Machine-learning estimates, not calculations

estimated HSE06 gives Al on Hf's site next to interstitial F in HfO2 in Pca21 (remark: shallow levels aren't counted) a transition level above valence band (0/-2) of 1.79 eV.

estimated HSE06 gives a defect pair of a boron antisite on the nitrogen site and titanium on the boron site in h-boron nitride (remark: shallow levels aren't counted) a transition level above valence band (+3/+1) of 0.25 eV.

ML-predicted HSE06 predicts that Be on C's site next to Zn on C's site in C in Fd-3m (remark: shallow levels aren't counted) has a transition level above valence band (-1/-2) of 3.46 eV.

ML-HSE06 predicts that a defect pair of a zirconium monovacancy and manganese at an interstitial site in monoclinic zirconium(IV) oxide (remark: shallow levels aren't counted) has a transition level above valence band (0/-1) of 1.87 eV.

ML-estimated HSE06 gives a defect pair of selenium on the carbon site and tellurium on the silicon site in β-carborundum (remark: shallow levels aren't counted) a transition level above valence band (+3/+2) of 1.55 eV.

estimated HSE06 gives Sb on Zn's site next to Si on O's site in InGaZnO4 in P2/m (an ordered alloy) (remark: shallow levels aren't counted) a transition level above valence band (+3/+2) of 1.36 eV.

ML-estimated HSE06 gives a defect pair of calcium on the indium site and yttrium on the indium site in bixbyite diindium trioxide (remark: shallow levels aren't counted) a transition level above valence band (0/-1) of 0.7 eV.

ML-predicted HSE06 gives Si on Al's site next to interstitial Be in α-Al2O3 in R-3c (remark: shallow levels aren't counted) a transition level above valence band (-1/-3) of 7.73 eV.

ML-estimated HSE06 predicts that a defect pair of boron on the gallium site and an antimony monovacancy in zinc-blende gallium(III) antimonide (remark: shallow levels aren't counted) has a transition level above valence band (+1/-1) of 0.43 eV.

ML-HSE06 gives Be on Ga's site next to Cu on Ga's site in zinc-blende GaP in F-43m (remark: shallow levels aren't counted) a transition level above valence band (0/-1) of 0.12 eV.

ML-estimated HSE06 gives a defect pair of hydrogen at an interstitial site and manganese at an interstitial site in rock-salt magnesium monoxide (remark: shallow levels aren't counted) a transition level above valence band (+4/+3) of 1.31 eV.

estimated HSE06 gives a defect pair of lanthanum on the hafnium site and a zirconium monovacancy in ordered Hf0.5Zr0.5O2 in Pc, no. 7 (ordered alloy) (remark: shallow levels aren't counted) a transition level above valence band (-2/-3) of 1.91 eV.